Estimates, from a fitted model

Thanks — so Cs9Na5Si2O11 has an ML-estimated thermal conductivity of 1.4 W m⁻¹ K⁻¹, right?

Thanks — so ZrK6B6Se23 has an ML-estimated thermal conductivity of 0.72 W m⁻¹ K⁻¹, right?